Machine-learning estimates, not calculations

Migration of the Sr_Zr–V_Zr pair in tetragonal ZrO₂ (P4₂/nmc) (net charge -6) was studied in estimated r2SCAN, where its migration barrier equals 3.16 eV. Interstitial Ti (Tiᵢ) diffusion in 4H-SiC (P6₃mc) (net charge 0) was studied in ML-estimated r2SCAN, where its migration barrier equals 2.64 eV.